Estimated by a model fitted to DFT

When a K2PtCl4(001)/Ag2O(110) junction is calculated with ML-r2SCAN+rVV10, the work of separation is 0.85 J/m².
We ran ML-r2SCAN+rVV10 on a cubic NbN(100)/Cs2P3(001) junction (remark: this method failed a lab check: work of separation) and found that its work of separation is 0.36 J/m².
When a PtAl(100)/Nb2Se(001) junction is calculated with ML-r2SCAN+rVV10, the work of separation is 1.57 J/m².
When a Cu(110)/CaZnF4(001) junction is calculated with ML-r2SCAN+rVV10 (remark: this method failed a lab check: work of separation), the work of separation is 0.65 J/m².
We ran ML-r2SCAN+rVV10 on a Mo2C(111)/Sr3Ti2O7(001) junction (remark: this method failed a lab check: work of separation) and found that its work of separation is 1.4 J/m².
When a Xe(110)/MgB7(011) junction is calculated with ML-r2SCAN+rVV10, the work of separation is 0.26 J/m².
We ran ML-r2SCAN+rVV10 on P4/mmm TiAlN2(001) [rock salt (100)] on Fm-3m Ag(100) and found that its work of separation is 2.01 J/m².
When I4/mcm Pt3Ge(211) on P6222 NbGe2(10-11) is calculated with ML-r2SCAN+rVV10, the work of separation is 3.22 J/m².